Machine-learning estimates, not calculations

CsCl-type HoHg(100) deposited on C49 ZrSi2(010); surrogate r2SCAN+rVV10; work of interfacial separation: 3.69 J/m^2
SiC(110) (F-43m) deposited on tetragonal HfO2(100); surrogate r2SCAN+rVV10; work of interfacial separation: 2.22 J/m^2